Estimates from a network trained on simulations (not calculations)

ML-r2SCAN with hybrid band edges run on a-Be0.8Al0.2O1.1/1L WSe2 insulator-semiconductor interface (remark: a learned potential made the glass; this method failed a lab check) finished: electron barrier height = 2.69 eV
ML-r²SCAN run on ZnSe (110) surface in F-43m, #216 finished: IP = 5.96 eV
ML-r²SCAN run on Ca2In4GaAs9 in P2_1, #4 finished: static dielectric constant κ = 20.9
ML-r2SCAN with hybrid band edges run on a-Zr0.6Pr0.4O1.8/GaN insulator-semiconductor interface (remark: a learned potential made the glass; this method failed a lab check; 4f levels left out) finished: electron barrier height = 1.53 eV